HgCd2O4 (I41/a)
functional: ML-r2SCAN+U
c-axis hole effective mass: 3.5 mₑ

CaZnO$_{3}$ (Pnma, No. 62)
functional: ML-r2SCAN+U
c-axis hole effective mass: 2.04 mₑ

Cs3Cu3Bi2 (R-3m)
functional: ML-r2SCAN+rVV10
c-axis hole effective mass: 0.77 mₑ

MgFeZr(PO$_{4}$)$_{3}$ (R3c, No. 161)
functional: ML-r2SCAN+U
c-axis hole effective mass: 5.6 mₑ

BiIn$_{2}$CrO$_{6}$ (R3, No. 146)
functional: ML-r2SCAN+U
c-axis hole effective mass: 4.6 mₑ

BaPb$_{2}$Se$_{3}$ (P-1, No. 2)
functional: ML-r2SCAN+rVV10
c-axis hole effective mass: 0.62 mₑ

KNiAsS4 (P-1)
functional: ML-r2SCAN+rVV10
c-axis hole effective mass: 5.2 mₑ

MnBi2ZrO6 (R3)
functional: ML-DFT-r2SCAN
c-axis hole effective mass: 8.8 mₑ

CsNaGeCl6 (P312)
functional: ML-r2SCAN+rVV10
c-axis hole effective mass: 22.4 mₑ

Rb$_{2}$Na$_{3}$ZrSbBr$_{12}$ (P-1, No. 2)
functional: ML-r2SCAN+rVV10
c-axis hole effective mass: 8.7 mₑ

NaNbN2 (I-42d)
functional: ML-DFT-r2SCAN
c-axis hole effective mass: 1.98 mₑ

Cs$_{4}$SrBi$_{2}$Br$_{12}$ (R-3m, No. 166)
functional: ML-r2SCAN+U+rVV10
c-axis hole effective mass: 1.52 mₑ

MgSn$_{2}$O$_{2}$(PO$_{4}$)$_{2}$ (Ccc2, No. 37)
functional: ML-DFT-r2SCAN
c-axis hole effective mass: 6.0 mₑ

YGaSeS (R3m, No. 160)
functional: ML-r2SCAN+rVV10
c-axis hole effective mass: 0.157 mₑ

RuIn$_{31}$P$_{32}$ (Cmm2, No. 35)
functional: ML-r2SCAN+rVV10
c-axis hole effective mass: 2.05 mₑ

YbBi$_{2}$O$_{4}$Br (P4/mmm, No. 123)
functional: ML-DFT-r2SCAN
c-axis hole effective mass: 4.1 mₑ